BiCr3Y2S9 (space group #157) by ML-r²SCAN => C33 96 GPa
NaCsPS3 (space group #12) by ML-r2SCAN + spin-orbit coupling => linear spin-splitting coefficient for holes 0.0000 eV Å